Formula  Space group  System  Functional  Surface energy γ [J/m²]
CoSiB  C2/m  (11-1) surface  ML-r2SCAN  1.61